{"compound": "Zn3InAlO6", "space_group": "R3m", "system": "Li on Zn's site", "method": "ML-HSE06", "remark": "further charges may be stable", "(0/−) CTL above the VBM [eV]": 0.5}
{"compound": "Sm2HfS5", "space_group": "Pnma", "system": "S on Sm's site", "method": "ML-HSE06", "remark": "further charges may be stable; 4f levels left out", "(0/−) CTL above the VBM [eV]": 0.9}
{"compound": "tetragonal Mg₂KCs₂F₇", "space_group": "I4/mmm", "system": "vacancy on the F sublattice (V_F)", "method": "ML-r²SCAN with HSE06 band edges", "remark": "further charges may be stable", "(0/−) CTL above the VBM [eV]": 8.2}
{"compound": "tetragonal In₂GeSe", "space_group": "I4̄2d", "system": "Mg at the In position (Mg_In)", "method": "ML-r²SCAN+rVV10 with HSE06 band edges", "remark": "further charges may be stable", "(0/−) CTL above the VBM [eV]": 0.1}
{"compound": "GaSe", "space_group": "P-6m2", "system": "F on Se's site", "method": "ML-DD-RSH-CAM", "remark": "further charges may be stable", "(0/−) CTL above the VBM [eV]": 1.1}
{"compound": "NH4PbF3", "space_group": "R3c", "system": "N on Pb's site", "method": "ML-HSE06", "remark": "further charges may be stable", "(0/−) CTL above the VBM [eV]": 1.7}
{"compound": "orthorhombic CdCu₂SiSe₄", "space_group": "Pmn2₁", "system": "W at the Cd position (W_Cd)", "method": "ML-DD-RSH-CAM", "remark": "further charges may be stable", "(0/−) CTL above the VBM [eV]": 2.2}
{"compound": "rhombohedral LaBO₃", "space_group": "R3̄c", "system": "O self-interstitial (Oᵢ)", "method": "ML-HSE06", "remark": "further charges may be stable", "(0/−) CTL above the VBM [eV]": 1.9}
{"compound": "triclinic C₉H₁₄Br₂O₂", "space_group": "P1̄", "system": "C self-interstitial (Cᵢ)", "method": "ML-HSE06", "remark": "further charges may be stable", "(0/−) CTL above the VBM [eV]": 3.7}
{"compound": "CaSb2O6", "space_group": "P-31m", "system": "Li on Ca's site", "method": "ML-r²SCAN with HSE06 band edges", "remark": "further charges may be stable", "(0/−) CTL above the VBM [eV]": 1.4}
{"compound": "hexagonal ZnSe", "space_group": "P6₃mc", "system": "Li at the Zn position (Li_Zn)", "method": "ML-r²SCAN with HSE06 band edges", "remark": "further charges may be stable", "(0/−) CTL above the VBM [eV]": 0.1}
{"compound": "rhombohedral In₂Zn₃Te₆", "space_group": "R3", "system": "vacancy on the Te sublattice (V_Te)", "method": "ML-r²SCAN with HSE06 band edges", "remark": "further charges may be stable", "(0/−) CTL above the VBM [eV]": 1.3}